Values estimated by a neural network for possibly hypothetical materials (not simulated directly)

ZrRh3 on GaSb(001) by ML-DFT (r2SCAN) => interface energy 0.3 J/m²
amorphous Si56C27O17 at 2.102 g/cm³ by ML-r2SCAN+rVV10 (remark: a learned potential made the glass) => formation energy -0.4 eV/atom
Cs2O(0001) on a BaO(100) substrate by ML-r2SCAN+rVV10 (remark: this method failed a lab check) => work of separation 0.2 J/m²
Zr-terminated CaZrO3(010) with a Ni(001) overlayer by ML-r2SCAN+rVV10 with HSE06 band edges => electron barrier 2.4 eV
strontium orthogermanate (R3, No. 146) by ML-DFT (r2SCAN) (remark: without LO-TO splitting) => top optical phonon 797 cm⁻¹
Eu4LiNb3N8 (R-3m) by ML-DFT (r2SCAN) => estimated band gap 0.0 eV
PdNb in contact with ZrO2 by ML-DFT (r2SCAN) (remark: a learned potential made the glass; this method failed a lab check) => effective work function 4.1 eV
amorphous Ba75Ta25 oxide by ML-DFT (r2SCAN) (remark: a learned potential made the glass) => static dielectric constant 16